Approximate values: calculated results with some random noise added.

The short answer is that the approximate HSE association energy (Fermi energy at the valence band edge, energy cost of separating the pair) for Al on Ga's site next to Be on Ga's site in wurtzite GaN (P63mc) is about 0.30 eV.
For a Be$_{\mathrm{Ga}}$-V$_{\mathrm{Ga}}$ pair in Ga1 Sb1, we find the approximate HSE association energy (Be$_{\mathrm{Ga}}^{1-}$ + V$_{\mathrm{Ga}}^{1-}$ -> (Be$_{\mathrm{Ga}}$-V$_{\mathrm{Ga}}$)$^{2-}$, energy cost of separating the pair) to be about -0.4 eV.
Q: What is the approximate PBE0 association energy (C$_{\mathrm{Si}}^{2-}$ + C$_{\mathrm{Si}}^{2-}$ -> (C$_{\mathrm{Si}}$-C$_{\mathrm{Si}}$)$^{4-}$, energy cost of separating the pair) for a C$_{\mathrm{Si}}$-C$_{\mathrm{Si}}$ pair in beta-Si$_3$N$_4$ (remark: C_Si–C_Si(-4) may not be converged)? A: 0.8 eV.
In the approximate r²SCAN description of Ga on Hf's site next to Y on Hf's site in HfZrO4 (Pc, an ordered alloy), the association energy (Ga$_{\mathrm{Hf}}^{0}$ + Y$_{\mathrm{Hf}}^{1-}$ -> (Ga$_{\mathrm{Hf}}$-Y$_{\mathrm{Hf}}$)$^{1-}$, energy cost of separating the pair) is about 0.0 eV.
Approximate HSE | a Ta$_{\mathrm{Zr}}$-O$_{\mathrm{i}}$ pair in monoclinic ZrO$_2$ (P2$_1$/c) | association energy (Fermi energy at mid-gap, energy cost of separating the pair) | about -0.10 eV
With approximate HSE, the association energy (Fermi energy at the valence band edge, energy cost of separating the pair) for a S$_{\mathrm{N}}$-V$_{\mathrm{B}}$ pair in c-BN is about 2.39 eV.
The approximate r²SCAN prediction for the association energy (Al$_{\mathrm{Zn}}^{1+}$ + Li$_{\mathrm{Zn}}^{1-}$ -> (Al$_{\mathrm{Zn}}$-Li$_{\mathrm{Zn}}$)$^{0}$, energy cost of separating the pair) of Al on Zn's site next to Li on Zn's site in wurtzite ZnO (P63mc) (remark: Li_Zn probably holds its hole too weakly here) is about 0.4 eV.
What does approximate r²SCAN give for the association energy (F$_{\mathrm{O}}^{1+}$ + Mg$_{\mathrm{Zn}}^{0}$ -> (F$_{\mathrm{O}}$-Mg$_{\mathrm{Zn}}$)$^{1+}$, energy cost of separating the pair) of F on O's site next to Mg on Zn's site in wurtzite ZnO (P63mc)? about -0.1 eV.
The association energy (Al$_{\mathrm{Mg}}^{1+}$ + Al$_{\mathrm{Mg}}^{1+}$ -> (Al$_{\mathrm{Mg}}$-Al$_{\mathrm{Mg}}$)$^{2+}$, energy cost of separating the pair) obtained with approximate HSE for an Al$_{\mathrm{Mg}}$-Al$_{\mathrm{Mg}}$ pair in Mg1 O1 is about -0.79 eV.
